Machine-learning estimates:

According to an ML model of the study of adsorption in HSE06+D4 (starting from r2SCAN's structures), the (102) face of MgAl2Se4 (space group I-42m, tetragonal) has a ΔE_ads(OH) at the HSE06-D4 level of 0.18 eV.
At the ML-RPBE level, the (021) face of Mo12PtSi3 (space group Pmmm, orthorhombic) shows a CO adsorption energy (RPBE) of -1.75 eV.
At the ML model of the study of adsorption in HSE06+D4 (starting from r2SCAN's structures) level, the (110) face of calcium diselenite (space group C2, monoclinic) shows a chlorine adsorption energy E_ads at the HSE06-D4 level of 0.80 eV.
At the ML-RPBE level, the (11-20) face of lithium tantalate (space group R3c, rhombohedral) shows a DFT (RPBE) adsorption energy for H* of 0.82 eV.
According to ML-r2SCAN, the (111) surface of Ni3Al (space group Pm-3m) has a meta-GGA (r2SCAN) adsorption energy for *N of -0.28 eV.
At the ML-RPBE level, the (001) face of TaW2Au (space group P4/nmm, tetragonal) shows an OOH adsorption energy (RPBE) of 4.01 eV.
According to an ML model of the study of adsorption in HSE06+D4 (starting from r2SCAN's structures), the (301) surface of Rh2IrTi (space group I4/mmm) has a ΔE_ads(OH) at the HSE06-D4 level of -1.03 eV.
According to ML-RPBE, the (110) face of Cs2Na3Cd2In3Te9 (space group I-42d, tetragonal) has a DFT (RPBE) adsorption energy for H* of 0.87 eV.
According to ML-r2SCAN, the (111) face of ZrNb2O5 (space group P21/c, monoclinic) has a meta-GGA (r2SCAN) adsorption energy for *O of -1.94 eV.
According to an ML model of the study of adsorption in HSE06 (starting from r2SCAN's structures), the (20-23) face of YCoSi2 (space group P63/mmc, hexagonal) has a ΔE_F* (HSE06) of -2.08 eV.
According to an ML model of the study of adsorption in HSE06 (starting from r2SCAN's structures), the (10-10) face of Y3ScN2 (space group P63/mmc, hexagonal) has a ΔE_S* (HSE06) of -3.85 eV.
At the ML-RPBE level, the (111) face of CaYAuTe3 (space group Cmcm, orthorhombic) shows a DFT (RPBE) adsorption energy for H* of 0.82 eV.
According to an ML model of the study of adsorption in HSE06 (starting from r2SCAN's structures), the (010) surface of CaLaGeNbO6 (space group Pc) has a ΔE_Cl* (HSE06) of -0.70 eV.
According to ML-r2SCAN, the (11-20) face of RaIrF6 (space group R-3, rhombohedral) has a meta-GGA (r2SCAN) adsorption energy for *H of -0.58 eV.
According to ML-RPBE, the (0001) face of Hf6NiBi2 (space group P-62m, hexagonal) has a CO adsorption energy (RPBE) of -2.93 eV.
At the ML-RPBE level, the (103) face of YTi2N3 (space group Immm, orthorhombic) shows a DFT (RPBE) adsorption energy for O* of -1.31 eV.
According to an ML model of the study of adsorption in HSE06+D4 (starting from r2SCAN's structures), the (01-11) face of TaGaC (space group P-3m1, trigonal) has a hydrogen adsorption energy E_ads at the HSE06-D4 level of -0.63 eV.
At the ML model of the study of adsorption in HSE06 (starting from r2SCAN's structures) level, the (111) surface of Ho6MgSi9Ir3Pt3 (space group Fmmm) shows a ΔE_ads(CH3) at the HSE06 level of 0.11 eV.
At the ML-RPBE level, the (001) face of SrGa2Al2 (space group P4/nmm, tetragonal) shows a DFT (RPBE) adsorption energy for N* of -0.35 eV.
At the ML-r2SCAN level, the (0001) surface of Th2Rh12As7 (space group P-3) shows a meta-GGA (r2SCAN) adsorption energy for *H of -0.59 eV.
According to ML-r2SCAN, the (001) surface of Zr5TeO13 (space group P2/m) has a meta-GGA (r2SCAN) adsorption energy for *H of -0.50 eV.
According to an ML model of the study of adsorption in HSE06 (starting from r2SCAN's structures), the (100) face of YHfTiRu3 (space group P4/nmm, tetragonal) has a ΔE_O* (HSE06) of -2.13 eV.
At the ML model of the study of adsorption in HSE06+D4 (starting from r2SCAN's structures) level, the (331) face of Ti2MoRu (space group Fm-3m, cubic) shows a hydrogen adsorption energy E_ads at the HSE06-D4 level of -1.26 eV.
At the ML-RPBE level, the (22-1) face of Sc2MnFeGe2C (space group Cm, monoclinic) shows a CO adsorption energy (RPBE) of -1.55 eV.
At the ML-r2SCAN level, the (100) face of Sc5Ag4Si6 (space group Immm, orthorhombic) shows an adsorption energy of CO calculated with the r²SCAN functional of -1.85 eV.
At the ML-RPBE level, the (100) face of Mg6Sc3In2SiPt3 (space group P-1, triclinic) shows a DFT (RPBE) adsorption energy for H* of -0.36 eV.
At the ML model of the study of adsorption in HSE06+D4 (starting from r2SCAN's structures) level, the (100) surface of Ca2LaMg3 (space group P4/mmm) shows a ΔE_ads(COOH) at the HSE06-D4 level of -2.79 eV.
At the ML-r2SCAN level, the (10-10) surface of GeTe (space group P63mc) shows a meta-GGA (r2SCAN) adsorption energy for *H of 0.51 eV.
At the ML model of the study of adsorption in HSE06+D4 (starting from r2SCAN's structures) level, the (001) surface of CrBiO (space group Immm) shows a hydrogen adsorption energy E_ads at the HSE06-D4 level of -0.15 eV.
At the ML-RPBE level, the (11-20) face of La6PrScNi2O14 (space group P63, hexagonal) shows a DFT (RPBE) adsorption energy for C* of 4.19 eV.
According to an ML model of the study of adsorption in HSE06+D4 (starting from r2SCAN's structures), the (100) face of Mg3BeSe4 (space group P-43m, cubic) has a hydrogen adsorption energy E_ads at the HSE06-D4 level of 1.60 eV.
According to ML-BEEF-vdW, on RPBE's structures, the (100) surface of SrC4O4 (space group I4/mcm) has a H adsorption energy (BEEF-vdW) of 0.79 eV.